Surrogate-model predictions

Crystal, Functional, Remark, Result
Mg(0001)–quartz-structured GeO2(0001) interface, surrogate r²SCAN+rVV10, this method failed a lab check: a work of adhesion's change between two substrates, separation work 0.4 J/m^2
hexagonal Hf2S(0001)/monoclinic NbSb2(10-1), surrogate r²SCAN+rVV10, -, ideal work of separation (W_sep) 2.67 J/m^2
P-421c Pd4Se(100) on Pnma CaSnO3(100), surrogate r²SCAN+rVV10, this method failed a lab check: work of separation, ideal work of separation (W_sep) 1.61 J/m^2
hexagonal NbN(10-10)/trigonal MgI2(0001), surrogate r²SCAN+rVV10, this method failed a lab check: work of separation, ideal work of separation (W_sep) 0.27 J/m^2
orthorhombic GeSe(100)/orthorhombic InSbS3(001), surrogate r²SCAN+rVV10, -, ideal work of separation (W_sep) 0.29 J/m^2
P42/mnm TaO2(100) on C2/c Ba2ZnO3(001), surrogate r²SCAN+rVV10, this method failed a lab check: work of separation, ideal work of separation (W_sep) 1.81 J/m^2
Fm-3m NaF(100) on P42/mnm ZnSb2O6(100), surrogate r²SCAN+rVV10, -, ideal work of separation (W_sep) 0.35 J/m^2
cubic RuAl(110)/delafossite PtCoO2(01-12), surrogate r²SCAN+rVV10, -, ideal work of separation (W_sep) 2.98 J/m^2